Machine-learning estimates, not calculations

At the ML-predicted HSE06 level, In(Hf)-Na(Hf) in monoclinic hafnium oxide shows a complex binding energy (In(Hf)¹⁻ + Na(Hf)¹⁺ → (In(Hf)–Na(Hf))⁰, positive means attraction) of 0.7 eV.
At the surrogate HSE06 level, Cl(C)-F(C) in 4H-silicon carbide (space group P6₃mc) (remark: shallow levels aren't counted) shows a (0/1−) acceptor level above the valence band of 2.91 eV.
According to estimated HSE06, Zn(Al)-Niᵢ in sapphire (alumina) has a complex binding energy (Zn(Al)¹⁻ + Niᵢ²⁺ → (Zn(Al)–Niᵢ)¹⁺, positive means attraction) of 1.28 eV.